Surrogate-model predictions

rutile GeO2, 1NN complex of Ga at a site normally held by Ge with C at an interstitial site by surrogate HSE06 (remark: shallow levels aren't counted) -> energy of the +1/0 transition above the valence band top 2.57 eV
α-quartz SiO2 [P3221], Se on O's site next to interstitial Li by surrogate HSE06 (remark: shallow levels aren't counted) -> +1/-1 level relative to the VBM 6.2 eV
ferroelectric orthorhombic HfO2, Ni at an interstitial site adjacent to an interstitial H atom by surrogate HSE06 (remark: shallow levels aren't counted) -> transition level above valence band (-1/-3) 5.46 eV
zinc-blende InP, complex of Ca substituting for In and F at a site normally held by P at nearest-neighbour separation by estimated HSE06 (remark: shallow levels aren't counted) -> ε(0/-1) above the valence band maximum 1.26 eV
4H-SiC, Cl_C-Te_Si pair by ML-HSE06 (remark: shallow levels aren't counted) -> transition level above valence band (+5/+4) 0.25 eV
Hf0.5Zr0.5O2 in hafnia's polar orthorhombic form, with Hf and Zr in alternate (001) planes, nearest-neighbor pair of Sb on the Zr site and Lu at a Hf site by surrogate HSE06 (remark: shallow levels aren't counted) -> transition level above valence band (-2/-3) 5.46 eV
monoclinic ZrO2, Mo on Zr's site next to interstitial C by surrogate HSE06 (remark: shallow levels aren't counted) -> transition level above valence band (+6/+5) 1.91 eV
bixbyite In2O3, Be on In's site next to N on O's site by ML-predicted HSE06 (remark: shallow levels aren't counted) -> transition level above valence band (+1/-1) 2.4 eV
bulk 2H-MoS2, Be on Mo's site next to W on Mo's site by ML-estimated HSE06 (remark: shallow levels aren't counted) -> -2/-3 charge-state transition energy above the VBM 1.09 eV
α-Al2O3 [R-3c], single La atom replacing Al paired with one I atom in place of a host O atom at nearest-neighbour distance by ML-estimated HSE06 (remark: shallow levels aren't counted) -> thermodynamic +2/+1 level above the valence band 1.03 eV
silicon, nearest-neighbor pair of interstitial carbon and an Ag_Si substitution by ML-HSE06 (remark: shallow levels aren't counted) -> ε(+1/0) above the valence band maximum 0.27 eV
β-Ga2O3, complex of Hf in place of one Ga atom and an extra, interstitial Mn atom by ML-estimated HSE06 (remark: shallow levels aren't counted) -> +3/+2 thermodynamic level (from VBM) 2.2 eV
rhombohedral LaAlO3, P substituting for Al next to a single Cu atom replacing Al by ML-predicted HSE06 (remark: shallow levels aren't counted) -> ε(0/-2) above the valence band maximum 4.7 eV
zinc-blende AlAs [F-43m], first-neighbour pair formed by a single Ag atom replacing Al and substitutional Ge on the Al site by estimated HSE06 (remark: shallow levels aren't counted) -> +1/0 level, VBM-referenced 0.25 eV
β-Si3N4 [P63/m], one P atom in place of a host Si atom and the Hf-on-Si substitution on neighbouring sites by ML-predicted HSE06 (remark: shallow levels aren't counted) -> +1/-1 level relative to the VBM 3.63 eV
2H-AlN, complex of Ag on the Al site and interstitial Co by surrogate HSE06 (remark: shallow levels aren't counted) -> position of the -1/-2 level above the VBM 5.58 eV
wurtzite ZnO, nearest-neighbor pair of Cu replacing a Zn atom and a Cu atom occupying a Zn site by surrogate HSE06 (remark: shallow levels aren't counted) -> 0/-1 ionization level above the VBM 2.5 eV
MgO [Fm-3m], F_i defect in the first coordination shell of an extra H atom between lattice sites by ML-predicted HSE06 (remark: shallow levels aren't counted) -> ε(+1/0) above the valence band maximum 0.47 eV
cubic BN, substitutional P on the N site next to a single Y atom replacing B by ML-estimated HSE06 (remark: shallow levels aren't counted) -> thermodynamic charge transition level (+1/0) from the valence band 1.41 eV
C-type Sc2O3, Ga_Sc substitutional defect as a nearest neighbour of the O_Sc substitutional defect by ML-predicted HSE06 (remark: shallow levels aren't counted) -> +1/0 charge-state transition energy above the VBM 2.72 eV
cubic Y2O3, nearest-neighbour configuration of an extra O atom between lattice sites and Ni occupying one Y site by estimated HSE06 (remark: shallow levels aren't counted) -> E(+2/+1) − E_VBM 0.63 eV
wurtzite GaN, single N interstitial directly beside K occupying one Ga site by estimated HSE06 (remark: shallow levels aren't counted) -> -1/-2 level relative to the VBM 3.18 eV
zircon (ZrSiO4), Zn-on-Si substitution paired with substitutional Na on the Zr site at nearest-neighbour distance by ML-estimated HSE06 (remark: shallow levels aren't counted) -> 0/-1 thermodynamic level (from VBM) 0.86 eV
crystalline InGaZnO4, with Ga and Zn ordered in rows, nearest-neighbor pair of the Zn vacancy and As in place of one O atom by ML-HSE06 (remark: shallow levels aren't counted) -> location of ε(+3/+2) above the valence band edge 1.58 eV
anatase TiO2, one C atom in an interstitial position with the V_Ti defect as its nearest neighbour by surrogate HSE06 (remark: shallow levels aren't counted) -> transition level above valence band (+2/0) 1.38 eV
hexagonal La2O3, N_O-Nb_La pair by ML-predicted HSE06 (remark: shallow levels aren't counted) -> ε(-2/-3) − E_V 5.21 eV
bulk 2H-WS2, vacancy of W next to interstitial Ni by ML-HSE06 (remark: shallow levels aren't counted) -> thermodynamic charge transition level (-2/-3) from the valence band 1.5 eV
zinc-blende BAs, nearest-neighbor pair of a vacant As site and Ta in place of one B atom by ML-estimated HSE06 (remark: shallow levels aren't counted) -> thermodynamic charge transition level (+1/0) from the valence band 0.87 eV
wurtzite BeO, interstitial Cl next to interstitial Cl by surrogate HSE06 (remark: shallow levels aren't counted) -> ε(+1/0) referenced to the valence band edge 4.5 eV
bulk 2H-WSe2, Fe atom occupying a W site next to a W vacancy by ML-HSE06 (remark: shallow levels aren't counted) -> thermodynamic charge transition level (-2/-3) from the valence band 1.4 eV